Compound, Space group, Functional, Mean electron mass [electron masses]
CsRbCdPb, P2/c, ML-r²SCAN, 0.54
GePd3O8, "C2/m, No. 12", ML-r²SCAN, 1.06
Rb2SnBrCl5, I4mm, ML-r2SCAN+rVV10, 0.53
Pb3Si2Sn6O16, "P-1, No. 2", ML-r²SCAN, 0.86
I13H9AlBCl6N, P-1, ML-r2SCAN+rVV10, 4.0
CuGaSnS4, "I-4, No. 82", ML-r²SCAN, 0.247
HgCd2SeS2, "I-4m2, No. 119", "ML-HSE06 with spin-orbit coupling where it matters, over all directions", 0.099
Ba2Si3Se8, C2/m, ML-r2SCAN+rVV10, 0.80
CaHfTi2O7, "P-1, No. 2", ML-r²SCAN, 6.7
C8H8O4F2, "P-1, No. 2", ML-r2SCAN+rVV10, 4.1
GaTi4SbO12, "Immm, No. 71", ML-r²SCAN, 1.25
SrCaGa4O8, "Imm2, No. 44", ML-r²SCAN, 0.37
KCaHgCl5, "C2/c, No. 15", ML-r2SCAN+rVV10, 0.72
C12H13NOS, "P21, No. 4", ML-r2SCAN+rVV10, 5.4
CaMo2O5(SeO3)2, R-3, ML-r2SCAN+rVV10, 5.5
Fr2US2O10, "P-1, No. 2", ML-r²SCAN, 48
Sr2IrNbO6, Fm-3m, ML-r²SCAN, 0.51
CsScP2Se6, "P212121, No. 19", ML-r2SCAN+rVV10, 2.59
Na3UF8, I4/mmm, ML-r2SCAN+U, 20.4
KCu(HSeO3)2Br, "P2/c, No. 13", ML-r2SCAN+U+rVV10, 17.4
GaAlTeS, "P63mc, No. 186", ML-r²SCAN, 0.45
Cs3Li2In5O10, "I-42d, No. 122", ML-r²SCAN, 0.37
C9H10BrNO, "Cc, No. 9", "ML-HSE06 with spin-orbit coupling where it matters, over all directions", 4.7
C11H22O2P4, "P21, No. 4", ML-r2SCAN+rVV10, 4.4
BaSrTiZnSe5, "Cmc21, No. 36", ML-r²SCAN, 0.89
NaLaAg5RhF12, "P-1, No. 2", ML-r²SCAN, 0.63
NaPF6 (sodium hexafluorophosphate), "R-3, No. 148", ML-r²SCAN, 0.67
Y2MgNiO6, "R-3, No. 148", ML-r2SCAN+U, 2.49
Ba3Al2As4, "C2/c, No. 15", ML-r²SCAN, 0.91
LaDyMgZnIn2S12, "P-1, No. 2", ML-r2SCAN+rVV10, 0.87
Cu9AgSn2P24, "Pc, No. 7", ML-r²SCAN, 0.37
C30H44N2O4, "P-1, No. 2", ML-r2SCAN+rVV10, 8.1